Predictions of a model fitted to DFT for materials that may not exist (not first-principles results):

Au4MoO4 (gold molybdenum oxide) [P21/c] / ML-DFT (r2SCAN) / plasma frequency: 2.39 eV
Ca5Ir6O18 (calcium iridium oxide) [Im-3], (100) facet / ML-DFT (r2SCAN) / electron work function: 4.44 eV
intermetallic NdNi2Sn2 (001) surface [I4/mmm] / ML-DFT (r2SCAN) / electron work function: 2.85 eV
HgCdS2 [Pmn21], Tb on Cd's site / ML-DD-RSH-CAM (remark: further charges may be stable; 4f levels left out) / (+/0) defect level above the top of the valence band: 1.56 eV
Gd2AlRu2O10 (gadolinium aluminum ruthenium oxide) [P2221] / ML-r2SCAN+U and HSE06 / static dielectric constant κ: 21.2
TaPt2 [I4/mmm], (116) surface / ML-DFT (r2SCAN) / electron work function: 4.64 eV
SrNi4O8 [R-3m], Sr and Ni on each other's sites, charge: 0 / ML-r2SCAN+U / formation energy of a close antisite pair: 3.78 eV
Al2SeO4 (140) surface [Ama2], from the bulk band edges / ML-hybrid DFT (HSE06) / VBM depth below vacuum: 7.82 eV
amorphous In4Se53S43 / ML-r2SCAN+rVV10 (remark: a learned potential made the glass) / energy of formation ΔEf: 0.07 eV per atom
amorphous Te0.82La0.18O1.586N0.216 / ML-DFT (r2SCAN) (remark: a learned potential made the glass) / per-atom formation energy: -1.67 eV per atom
intermetallic Zr2Re2OsZn (112) surface [Cmcm] / ML-DFT (r2SCAN) / electron work function: 4.13 eV
Be2O5W [C2/m] / ML-hybrid DFT (HSE06) / optical dielectric constant: 3.31
ScMnP (scandium manganese phosphide) [P-62m] / ML-DFT (r2SCAN) / αV/3 at room temperature: 12.4 10⁻⁶/K
Ta2Co on ZnSe(001) / ML-r2SCAN with HSE06 band edges (remark: this method failed a lab check) / n-type barrier height: 1.36 eV
Sn(101)/ML phosphorene / ML-r2SCAN+rVV10 / Wad (unrelaxed): 0.45 J/m2
Nd3Y7CrPt15 [P63mc] / ML-DFT (r2SCAN) / bulk elastic modulus: 132 GPa
Ba2BiSbO6(01-12) [R-3] covered by SrF2(110) [Fm-3m] / ML-r2SCAN+rVV10 (remark: this method failed a lab check) / work of separation per unit area: 0.73 J/m2
K2VAs2 (potassium vanadium arsenide) [Ibam], As-on-vanadium antisite defect / ML-hybrid DFT (HSE06) (remark: further charges may be stable) / (0/−) defect level above the top of the valence band: 0.80 eV
amorphous Si0.58Al0.42O0.933N0.572 / ML-DFT (r2SCAN) (remark: a learned potential made the glass) / static dielectric constant ε0: 7.47
amorphous Hf37Zr30B27Mg6 oxide / ML-DFT (r2SCAN) (remark: a learned potential made the glass) / static dielectric constant ε0: 16.0
GePO3N [P1], O vacancy / ML-DD-RSH-CAM (remark: further charges may be stable) / (+/0) defect level above the top of the valence band: 2.97 eV
bcc tantalum metal (321) surface / ML-BEEF-vdW, on RPBE's structures / CH3 adsorption energy (BEEF-vdW): -0.06 eV
ThCr3B2 (thorium chromium boride) [I-43d] / ML-DFT (r2SCAN) / electrical resistivity at 300 K: 79 μΩ·cm
Zn3Al6SiSe15 [P3112] / ML-hybrid DFT (HSE06) / predicted E_gap: 2.39 eV